# Output of a DFT surrogate for materials that may not exist (not first-principles results)

At the ML-r2SCAN+rVV10 level, bilayer Al2CuS4 (remark: this method failed a lab check) shows a work of separation of 0.337 J/m². At the ML-r2SCAN+rVV10 level, the Ta$_3$SiTe$_6$ bilayer (remark: this method failed a lab check) shows a work of separation of 0.362 J/m². According to ML-r2SCAN+rVV10, the Ca$_3$Ge$_2$S$_5$(SH)$_4$ bilayer (remark: this method failed a lab check) has a work of separation of 0.306 J/m². At the ML-r2SCAN+rVV10 level, the CaTaSe$_3$ bilayer (remark: this method failed a lab check) shows a work of separation of 0.332 J/m². At the ML-r2SCAN+rVV10 level, the Li$_2$TeO$_3$ bilayer (remark: this method failed a lab check) shows a work of separation of 0.274 J/m². At the ML-r2SCAN+rVV10 level, the Al$_2$S$_3$ bilayer (remark: this method failed a lab check) shows a work of separation of 0.322 J/m². At the ML-r2SCAN+rVV10 level, bilayer TaO2 (remark: this method failed a lab check) shows a work of separation of 0.426 J/m². At the ML-r2SCAN+rVV10 level, ThI2Br2 in bilayer form (remark: this method failed a lab check) shows a work of separation of 0.209 J/m². According to ML-r2SCAN+rVV10, the HfS$_2$ bilayer (remark: this method failed a lab check) has a work of separation of 0.273 J/m². According to ML-r2SCAN+rVV10, the ReTiTe$_4$ bilayer (remark: this method failed a lab check) has a work of separation of 0.351 J/m². At the ML-r2SCAN+rVV10 level, the TaNiTe$_5$ bilayer (remark: this method failed a lab check) shows a work of separation of 0.347 J/m². At the ML-r2SCAN+rVV10 level, the AcS$_3$ bilayer (remark: this method failed a lab check) shows a work of separation of 0.304 J/m². According to ML-r2SCAN+rVV10, the CrGeSe$_3$ bilayer (remark: this method failed a lab check) has a work of separation of 0.286 J/m². At the ML-r2SCAN+rVV10 level, the CaTe$_3$ bilayer (remark: this method failed a lab check) shows a work of separation of 0.355 J/m². At the ML-r2SCAN+rVV10 level, the Bi$_2$Te$_2$Se bilayer (remark: this method failed a lab check) shows a work of separation of 0.294 J/m². At the ML-r2SCAN+rVV10 level, the TaS$_2$Cl$_2$ bilayer (remark: this method failed a lab check) shows a work of separation of 0.228 J/m².